ordered TlMnTe₀.₂₅S₁.₇₅ (#160) by ML-G0W0 with spin-orbit coupling => predicted VBM–CBM gap 0.93 eV
Ge₈H₁₂C₈N₂O (#2) by ML-HSE06 => predicted VBM–CBM gap 3.02 eV
LiCaAlF₆·H₂O (#15) by ML-HSE06 => predicted VBM–CBM gap 9.32 eV
Cd₆YLaH₁₈ (#14) by ML-DD-r2SCANH with spin-orbit coupling => predicted VBM–CBM gap 3.71 eV
GdKHP₃O₁₀ (#5) by ML-HSE06 => predicted VBM–CBM gap 7.37 eV
HgRb₂Cl₄ (#166) by ML-HSE06 => predicted VBM–CBM gap 3.87 eV
K2MgHF3 (Immm) by ML-HSE06 => predicted VBM–CBM gap 6.49 eV
Cu₄VSr₂ (#11) by ML-HSE06 => predicted VBM–CBM gap 0.00 eV
Cr₂V₃Ta₃Zr₂O₂₅ (#81) by ML-DD-r2SCANH with spin-orbit coupling => predicted VBM–CBM gap 3.86 eV
AlAuTe₂ (#84) by ML-HSE06 => predicted VBM–CBM gap 2.47 eV
EuOHI (#12) by ML-HSE06 => predicted VBM–CBM gap 2.69 eV
AgYF₄ (#123) by ML-HSEsol => predicted VBM–CBM gap 4.67 eV
ordered LiGa₀.₅Al₀.₅S₂ (#82) by ML-HSE06 => predicted VBM–CBM gap 4.39 eV
Co₂NiS₄ (#227) by ML-HSE06 => predicted VBM–CBM gap 0.00 eV
Al₆Cd₅O₁₄ (#36) by ML-HSE06 => predicted VBM–CBM gap 3.58 eV
Sm2SbSi6N11 (P4bm) by ML-HSE06 (remark: 4f levels left out) => predicted VBM–CBM gap 3.52 eV
GdLaSe3 (Pnma) by ML-HSE06 => predicted VBM–CBM gap 1.16 eV
TiHfCrO₇ (#148) by ML-HSE06 => predicted VBM–CBM gap 3.41 eV
MnBi₄Si₅O₁₈ (#6) by ML-HSE06 => predicted VBM–CBM gap 2.47 eV
MgMn2Cu2I8 (P2) by ML-HSE06 => predicted VBM–CBM gap 3.24 eV
Bi₆YSbS₁₂ (#11) by ML-GW (G0W0 from r2SCAN) => predicted VBM–CBM gap 1.68 eV
ZnAlON (Pmc21) by ML-DD-r2SCANH with spin-orbit coupling => predicted VBM–CBM gap 4.38 eV
Cd₇Ba₆Cl₁₃F₁₃ (#71) by ML-HSE06 => predicted VBM–CBM gap 4.81 eV
Cs2MnNbMoCl2O6 (Cmm2) by ML-HSE06 => predicted VBM–CBM gap 2.73 eV